Surrogate-model predictions

Crystal & Symmetry & Case & Theory & Result \\
\hline
SiC & P63mc & +2 state of Cd_C + V_C complex, 4H & ML-estimated r2SCAN & long-range migration barrier 4.65 eV \\
o-HfO2 & Pca21 & complex of Br on the O site and a Li interstitial & estimated HSE06 & equilibrium binding energy at the conduction band's bottom 0.63 eV \\